Q: What does ML-DFT (r2SCAN) give for the (100) surface of MgP4 (P21/c)?
A: The surface energy is 0.71 J/m².

Task: estimate the ML-hybrid DFT (HSE06) result for UAg4Se5 (I4/m).
Answer: estimated band gap 0.06 eV

Q: What does ML-r2SCAN+rVV10 give for the (011) surface of BaAl2Se4 (Cccm)?
A: The surface energy is 0.40 J/m².

Task: estimate the ML-HSE06+SOC result for GaAs/In0.1875Al0.4375Ga0.375As0.8125P0.1875 on GaAs(001) (remark: this method failed a lab check).
Answer: hole barrier from the first layer into the second 0.28 eV

Q: What does ML-DFT (r2SCAN) give for Tm2S3 (dithulium trisulfide) (C2/m) (T = 300 K)?
A: The isotopically pure lattice thermal conductivity is 3.8 W/(m K).

Task: estimate the ML-DFT (r2SCAN) result for Ca2Np3ZnSi2Sb3 (I-4m2).
Answer: plasma frequency 1.44 eV

Task: estimate the ML-r2SCAN+rVV10 result for amorphous B55Ga34Cu11 oxide (remark: a learned potential made the glass).
Answer: Young's modulus 61 GPa

Q: What does ML-DFT (r2SCAN) give for AlZnAsS (Pmn21)?
A: The static dielectric constant is 9.8.

Task: estimate the ML-DFT (r2SCAN) result for Ti3C2O (Immm).
Answer: shear modulus 185 GPa

Task: estimate the ML-r2SCAN+rVV10 with HSE06 band edges result for arsenene monolayer on a Nb(110) electrode (remark: this method failed a lab check).
Answer: electron barrier 0.86 eV

Q: What does ML-DFT (r2SCAN) give for a VPrO3(10-3) slab (P21/c)?
A: The adsorption energy of H by r2SCAN is -0.45 eV.

Q: What does ML-DFT (LDA) give for a V5Ti3Ge3N6(013) slab (Pnma)?
A: The work function is 4.10 eV.